Estimates from a network trained on simulations for possibly hypothetical materials:

We ran ML-r2SCAN on a-Mo₀.₇₅Te₀.₂₅ (remark: a learned potential made the glass) and found that its formation energy is 0.25 eV/atom.
We ran ML-r2SCAN on amorphous Fe38Co35Zr14Hf13 (remark: a learned potential made the glass) and found that its formation energy is -0.04 eV/atom.
When a-La₂O₃-HfO₂-Bi₂O₃ (36.4 mol% La₂O₃ and 18.6 mol% Bi₂O₃, balance HfO₂) is calculated with ML-r2SCAN+rVV10 (remark: a learned potential made the glass), the formation energy is -3.18 eV/atom.
When amorphous ZrO₂-doped ZnO (24 mol% ZrO₂) is calculated with ML-r2SCAN+rVV10 (remark: a learned potential made the glass), the formation energy is -2.20 eV/atom.